Q: What does ML-r²SCAN give for YBiFr₂O₂S₂ [P4mm, No. 99]?
A: The static dielectric constant is 29.2.